Predictions of a model fitted to DFT for known or invented materials (not first-principles results):

[an ML model of the study of a defect (r²SCAN, against HSE06's band edges)] BaTi5O11 [P21/c], Nb on Ti's site (remark: further charges may be stable): defect formation energy at mid-gap under the most favorable growth conditions = -0.82 eV
[an ML model of the study of a defect (r²SCAN, against HSE06's band edges)] gallium tantalate [Pnc2], Rh on the Ga site (RhGa) (remark: further charges may be stable): defect formation energy at mid-gap under the most favorable growth conditions = 0.27 eV
[ML-r²SCAN with HSE06 band edges] Sc31SbO32(O2)16 [Cm], N on the O site (NO), growth conditions most conducive to defect formation (remark: further charges may be stable): defect formation energy E^f for a mid-gap Fermi level = 3.51 eV
[ML-r²SCAN with HSE06 band edges] HfTiO4 [P2/c], Tb on Hf's site, in the growth that favours it most (remark: further charges may be stable): defect formation energy E^f for a mid-gap Fermi level = 0.40 eV
[an ML model of the study of a defect (r²SCAN, against HSE06's band edges)] gallium nitride [P6_3mc], H interstitial (H_i) (remark: further charges may be stable): defect formation energy at mid-gap under the most favorable growth conditions = 1.99 eV
[ML-r²SCAN+rVV10 with HSE06 band edges] LiCuBeSnTe4 [I-4], Li-site vacancy (VLi), growth conditions most conducive to defect formation (remark: further charges may be stable): defect formation energy E^f for a mid-gap Fermi level = 0.30 eV
[ML-r²SCAN+rVV10 with HSE06 band edges] Nd3InSe6 [P21212], Br on Se's site, in the growth that favours it most (remark: further charges may be stable): defect formation energy E^f for a mid-gap Fermi level = -0.19 eV
[an ML model of the study of a defect (r²SCAN, against HSE06's band edges)] La3Sb5O12 [I-43m], Te on Sb's site (remark: further charges may be stable): defect formation energy at mid-gap under the most favorable growth conditions = 1.06 eV
[ML-r²SCAN with HSE06 band edges] NaZn(CO3)(OH) [Pmn21], N on O's site, in the growth that favours it most (remark: further charges may be stable): defect formation energy E^f for a mid-gap Fermi level = 3.32 eV
[an ML model of the study of a defect (r²SCAN, against HSE06's band edges)] Ho2W3O12 [R-3c], Cu interstitial (Cu_i) (remark: further charges may be stable): defect formation energy at mid-gap under the most favorable growth conditions = 0.99 eV
[ML-r²SCAN+rVV10 with HSE06 band edges] ZrSnGe2Se6 [P312], Br on the Se site (BrSe), growth conditions most conducive to defect formation (remark: further charges may be stable): defect formation energy E^f for a mid-gap Fermi level = 0.63 eV
[ML-r²SCAN with HSE06 band edges] SrLa2O4 [Fd-3m], F on the O site (FO), growth conditions most conducive to defect formation (remark: further charges may be stable): defect formation energy E^f for a mid-gap Fermi level = -1.18 eV
[ML-r²SCAN with HSE06 band edges] Na2Sr3Al4P6 [P-1], Al antisite on the Sr site (AlSr), growth conditions most conducive to defect formation (remark: further charges may be stable): defect formation energy E^f for a mid-gap Fermi level = 1.62 eV
[ML-r²SCAN with HSE06 band edges] copper zinc germanium sulfide [I-4], Br on the S site (BrS), growth conditions most conducive to defect formation (remark: further charges may be stable): defect formation energy E^f for a mid-gap Fermi level = 1.35 eV
[ML-r²SCAN+rVV10 with HSE06 band edges] Zn2GeTe4 [I-42m], Zn vacancy, in the growth that favours it most (remark: further charges may be stable): defect formation energy E^f for a mid-gap Fermi level = 0.71 eV
[ML-r²SCAN+rVV10 with HSE06 band edges] NaPrTe2 [Fd-3m], Tb on the Pr site (TbPr), growth conditions most conducive to defect formation (remark: further charges may be stable): defect formation energy E^f for a mid-gap Fermi level = -0.02 eV
[ML-r²SCAN with HSE06 band edges] Cu2MgSiSeS3 [Cm], Al on the Mg site (AlMg), growth conditions most conducive to defect formation (remark: further charges may be stable): defect formation energy E^f for a mid-gap Fermi level = 1.13 eV
[ML-r²SCAN with HSE06 band edges] YZr2SnBiAt4 [F-43m], Sn-site vacancy (VSn), growth conditions most conducive to defect formation (remark: further charges may be stable): defect formation energy E^f for a mid-gap Fermi level = 1.53 eV
[an ML model of the study of a defect (r²SCAN, against HSE06's band edges)] scandium(III) selenide [Fddd], Sn interstitial (Sn_i) (remark: further charges may be stable): defect formation energy at mid-gap under the most favorable growth conditions = 0.61 eV
[ML-r²SCAN+rVV10 with HSE06 band edges] WMoS4 [P-6m2], Nb on the W site (NbW), growth conditions most conducive to defect formation (remark: further charges may be stable): defect formation energy E^f for a mid-gap Fermi level = -0.41 eV
[ML-r²SCAN with HSE06 band edges] BaP10 [Cmc2_1], S on the P site (SP), growth conditions most conducive to defect formation (remark: further charges may be stable): defect formation energy E^f for a mid-gap Fermi level = 1.00 eV
[an ML model of the study of a defect (r²SCAN+rVV10, against HSE06's band edges)] Ag2CdSnSe2Te2 [C2], N on the Te site (NTe) (remark: further charges may be stable): defect formation energy at mid-gap under the most favorable growth conditions = 3.58 eV
[ML-r²SCAN with HSE06 band edges] Sc2ZnCd3Te12S4 [P-1], Zn-site vacancy (VZn), growth conditions most conducive to defect formation (remark: further charges may be stable): defect formation energy E^f for a mid-gap Fermi level = 0.58 eV
[ML-r²SCAN with HSE06 band edges] BaZnBr4 [Cmc2_1], O on the Br site (OBr), growth conditions most conducive to defect formation (remark: further charges may be stable): defect formation energy E^f for a mid-gap Fermi level = 1.38 eV
[ML-r²SCAN with HSE06 band edges] CaAgSb [Pnma], Co on the Ca site (CoCa), growth conditions most conducive to defect formation (remark: further charges may be stable): defect formation energy E^f for a mid-gap Fermi level = 1.27 eV
[an ML model of the study of a defect (r²SCAN, against HSE06's band edges, with one trapped carrier's self-interaction removed)] DyAgS2 [R-3m], Cl on the S site (ClS) (remark: further charges may be stable): defect formation energy at mid-gap under the most favorable growth conditions = 1.05 eV
[ML-r²SCAN+rVV10 with HSE06 band edges] AuIn5S8 [F-43m], Au antisite on the In site (AuIn), growth conditions most conducive to defect formation (remark: further charges may be stable): defect formation energy E^f for a mid-gap Fermi level = 0.80 eV
[ML-r²SCAN+rVV10 with HSE06 band edges] indium phosphide [F-43m], Ce on the In site (CeIn), growth conditions most conducive to defect formation (remark: further charges may be stable): defect formation energy E^f for a mid-gap Fermi level = 2.23 eV
[ML-r²SCAN with HSE06 band edges] Li2TlPS4 [I-42m], P antisite on the Li site (PLi), growth conditions most conducive to defect formation (remark: further charges may be stable): defect formation energy E^f for a mid-gap Fermi level = 1.82 eV
[ML-r²SCAN+rVV10 with HSE06 band edges] Rb2NpO2F4 [C2/m], N on the Np site (NNp), growth conditions most conducive to defect formation (remark: further charges may be stable): defect formation energy E^f for a mid-gap Fermi level = 5.03 eV
[an ML model of the study of a defect (r²SCAN+rVV10, against HSE06's band edges)] MgCd2BeS4 [I-4], Sb on the S site (SbS) (remark: further charges may be stable): defect formation energy at mid-gap under the most favorable growth conditions = 1.92 eV
[an ML model of the study of a defect (r²SCAN+rVV10, against HSE06's band edges, with one trapped carrier's self-interaction removed)] HgCd3Te4 [P-43m], Li on the Cd site (LiCd) (remark: further charges may be stable): defect formation energy at mid-gap under the most favorable growth conditions = 0.28 eV